ML-r²SCAN+U+rVV10 predicts that Na4Cr2Pb3Br12Cl4 [P1, #1] has a hole effective mass mh* of 4.8 m_0.

ML-r²SCAN+rVV10 gives LiBa2YTe5 [Cmc21] a hole effective mass mh* of 0.77 m_0.

ML-r²SCAN+rVV10 predicts that RbCa2InBr4 [P2/m, #10] has a hole effective mass mh* of 2.07 m_0.

ML-r²SCAN gives Cs2Be3AlNiMo10O28 [C2, #5] a hole effective mass mh* of 10.9 m_0.

ML-r²SCAN+rVV10 predicts that trifluoromethyl iodide [Cmce, #64] has a hole effective mass mh* of 2.57 m_0.

ML-r²SCAN predicts that BaSF6 [C2] has a hole effective mass mh* of 5.6 m_0.

ML-r²SCAN gives LiLa4AgO8 [Cmmm, #65] a hole effective mass mh* of 2.39 m_0.

ML-r²SCAN+rVV10 gives ZrSn2Se6 [C2/c] a hole effective mass mh* of 0.96 m_0.

ML-HSE06 with spin-orbit coupling where it matters, averaged at 300 K, over all directions gives Ra2ThO4 [Pbam] (carriers: holes) an average hole effective mass (HSE06) of 2.64 m_0.

ML-r²SCAN+U predicts that CuHgO2 [P4_12_12, #92] has a hole effective mass mh* of 3.8 m_0.

ML-r²SCAN+rVV10 gives CsNb3Tl3AtBr13 [P-1, #2] a hole effective mass mh* of 5.0 m_0.

ML-r²SCAN+rVV10 predicts that Se18H4F10N2O [P2_1/m, #11] has a hole effective mass mh* of 3.9 m_0.